Estimates from a network trained on simulations

With ML-r²SCAN, we obtain for the Rb2AlSn8MoAu2(0001) surface in P3m1 a DFT-r2SCAN adsorption energy of atomic sulfur of -0.9 eV.

Calculations on RaLaNiO2(BO3) in P4bm with ML-r2SCAN, quasi-harmonic to first order yield an average linear CTE at 300 K (r2SCAN) of 12 ppm/°C.

Calculations on the tetragonal Sr4As2O (101)/cubic InP (111)B interface with ML-r2SCAN+rVV10 (remark: this method failed a lab check) yield an ideal work of separation (W_sep) of 1.4 J/m².

Calculations on Fe2AlB2 in Pbam with ML-r²SCAN yield a Drude plasma frequency calculated with r2SCAN of 2.3 eV.

Calculations on NiIrCl5 in Fddd with ML-HSE yield a predicted Eg of 2.9 eV.

With ML-r2SCAN+rVV10, we obtain for non-crystalline AlON (42.1 at.% Al, 47.5 at.% O and 10.4 at.% N) (remark: a learned potential made the glass) a gravimetric density of 3.1 g cm⁻³.

With ML-r²SCAN, we obtain for a film of GaMg on ZrO2 (remark: a learned potential made the glass; this method failed a lab check) an effective metal work function of 3.6 eV.

With ML-r²SCAN, we obtain for Sc3MnGa5 in Amm2 an E_form of -0.6 eV per atom.

With ML-r2SCAN+rVV10, we obtain for non-crystalline IGTO (In:Sn:Ga = 44:40:16) (remark: a learned potential made the glass) an energy of formation of -1.8 eV per atom.

With ML-r²SCAN, we obtain for WNi4 on InGaP2(110) an interfacial energy γ of 0.3 J/m².

With ML-r2SCAN+rVV10, we obtain for NH4W(N2H5)S4 in Pnma a compression modulus of 19 GPa.

With ML-r2SCAN+rVV10, we obtain for the SrHBr bilayer (remark: this method failed a lab check) a work of adhesion (Wad) of 0.32 J/m².

With an ML model of a learned potential, we obtain for amorphous Ge95Ti5 oxide a specific mass of 3.1 g cm⁻³.

Calculations on P-3m1 MgI2(0001) on Pa-3 RuS2(100) with ML-r2SCAN+rVV10 with HSE06 band edges yield a valence band lineup (MgI2 measured from RuS2) of -1.2 eV.

With ML-r²SCAN, we obtain for TbNi9In2 in P4/mbm an unscreened plasma frequency of 3.1 eV.

With ML-r²SCAN, we obtain for a stack with a mixed oxide of sodium (50%) and molybdenum (50%) between amorphous SiO2 and amorphous HfO2 (remark: a learned potential made the glass; this method failed a lab check; the HfO2 is largely crystalline) a ΔVth of -1.11 V.

Calculations on the MnBRhIn(100) surface in F-43m with ML-r²SCAN yield a surface energy per unit area of 1.1 J/m².

With ML-r²SCAN, we obtain for NaHoAs2O7 in R-3 a hole effective mass mp* of 7 m_0.

With ML-r2SCAN+rVV10, we obtain for non-crystalline MgBON (32.9 at.% Mg, 18.5 at.% B, 24.3 at.% O and 24.3 at.% N) (remark: a learned potential made the glass) a gravimetric density of 2.6 g cm⁻³.

With ML-r2SCAN+rVV10, we obtain for CsPb2F5 in I4/mmm an electron effective mass m* of 0.6 m_0.

With ML-r2SCAN+rVV10, we obtain for the hexagonal YSi2 (10-10)/tetragonal AlInAs2 (112) [zincblende (110)] interface (remark: this method failed a lab check) an ideal work of separation (W_sep) of 0.9 J/m².

With an ML model of the study of a defect (r2SCAN, against HSE06's band edges), we obtain for Zn substituting for In in Cd2InGaGe2N6 in P2_1 (remark: further charges may be stable) a defect formation energy at mid-gap under the most favorable growth conditions of 1.4 eV.

With ML-r²SCAN, we obtain for the BAl2N3(100) surface in I-4m2 an ionization potential of 5.3 eV.

Calculations on a film of crystalline HfTa on Al2O3 with ML-r²SCAN (remark: a learned potential made the glass) yield an unrelaxed work of separation of 3.8 J/m².